Estimates, from a fitted model

ML-estimated formation enthalpy [eV/atom]
Ba6Si7S20, -1.61
PrOF, -4.16
Sc13Ir3, -0.54
Sr4Sn3F20, -3.39
Al2O, -1.67
RbBrCl2, -1.22
As17Sn4, -0.04
V2Se5, -0.64
SrFe2, 0.17
Sc(Al2Ru)4, -0.66
Cs4FeI6, -1.40
Se0.71Te0.29, -0.02
Sn0.611Pb0.329Pd1.94Zn0.12, -0.51
hafnium tetrabromide, -1.58
CsBi2Br7, -1.03
Zn12Ni7, -0.26